ML-r²SCAN gives the LuB₂–AlGaSb₂(110) interface an interface energy of 1.12 J/m².